Ti₇Co (space group Pca2₁, orthorhombic) by ML-r²SCAN -> room-temperature resistivity 144 μΩ-cm
RbAuIn₂ (space group Cmcm, orthorhombic) by ML-r²SCAN -> room-temperature resistivity 32 μΩ-cm
Ba3SrAu (space group Cm) by ML-PBEsol -> room-temperature resistivity 109 μΩ-cm
ordered AuIn₀.₅Al₀.₅ (space group P-6m2, hexagonal) by ML-r²SCAN -> room-temperature resistivity 9 μΩ-cm
Ti₂TaC₂N (space group P-3m1, trigonal) by ML-PBEsol -> room-temperature resistivity 17 μΩ-cm
Sr7Pt5 (space group C2/m) by ML-r²SCAN -> room-temperature resistivity 36 μΩ-cm
Ti₇HgSe₈ (space group P4/mmm, tetragonal) by ML-r²SCAN -> room-temperature resistivity 105 μΩ-cm
Pd5Pb (space group C2/m) by ML-PBEsol -> room-temperature resistivity 16 μΩ-cm
Sr₂LaFe₂₆Rh₁₃ (space group Pmmn, orthorhombic) by ML-r²SCAN -> room-temperature resistivity 36 μΩ-cm
Ti₃SnN (space group Cmcm, orthorhombic) by ML-r²SCAN -> room-temperature resistivity 40 μΩ-cm
BaGe₅ (space group P6/mmm, hexagonal) by ML-PBEsol+SOC -> room-temperature resistivity 28 μΩ-cm
ScPdSn (space group P31m, trigonal) by ML-r²SCAN -> room-temperature resistivity 49 μΩ-cm
CaNiPt₂Al₄ (space group P4/mmm, tetragonal) by ML-r²SCAN -> room-temperature resistivity 13 μΩ-cm
LaCCl (space group C2/m, monoclinic) by ML-r²SCAN -> room-temperature resistivity 57 μΩ-cm
YbIrZn₅ (space group P4/mmm, tetragonal) by ML-PBEsol+SOC -> room-temperature resistivity 20 μΩ-cm
TiW₂O₇ (space group Pbam, orthorhombic) by ML-PBEsol -> room-temperature resistivity 29 μΩ-cm
Sc₁₅Te₄P₂WS₈ (space group I4/mmm, tetragonal) by ML-r²SCAN -> room-temperature resistivity 68 μΩ-cm
Sc3Ta3TiMo2N11 (space group P4/mmm) by ML-PBEsol+SOC -> room-temperature resistivity 47 μΩ-cm
Sm6Y3B4Sb8 (space group P3) by ML-PBEsol+SOC -> room-temperature resistivity 59 μΩ-cm
Ca₃Nb₂SnO₇ (space group Amm2, orthorhombic) by ML-PBEsol+SOC -> room-temperature resistivity 31 μΩ-cm
SrCu9Ge4 (space group I4/mcm) by ML-r²SCAN -> room-temperature resistivity 19 μΩ-cm
Zr₂W₃N₆ (space group P6₃/mcm, hexagonal) by ML-r²SCAN -> room-temperature resistivity 75 μΩ-cm
Sr₄ScO₅ (space group P-3m1, trigonal) by ML-r²SCAN -> room-temperature resistivity 45 μΩ-cm
Pt₇ZnGa₄ (space group P4mm, tetragonal) by ML-PBEsol -> room-temperature resistivity 11 μΩ-cm
SrPdCuAl5 (space group Imm2) by ML-r²SCAN -> room-temperature resistivity 11 μΩ-cm
Hf20Al5Si4Ge6 (space group Fmmm) by ML-r²SCAN -> room-temperature resistivity 79 μΩ-cm
YTm3GaSe2 (space group Cmcm) by ML-r²SCAN -> room-temperature resistivity 79 μΩ-cm
TiFeGa₅ (space group P4/mmm, tetragonal) by ML-r²SCAN -> room-temperature resistivity 32 μΩ-cm
CoFe₄Zn₂Ge₈ (space group I-4m2, tetragonal) by ML-r²SCAN -> room-temperature resistivity 78 μΩ-cm
Cu₈Si (space group Cmcm, orthorhombic) by ML-r²SCAN -> room-temperature resistivity 6 μΩ-cm
beryllium (Be) (space group Pm-3n, cubic) by ML-PBEsol+SOC -> room-temperature resistivity 7 μΩ-cm
AcNi₄B (space group P6/mmm, hexagonal) by ML-r²SCAN -> room-temperature resistivity 23 μΩ-cm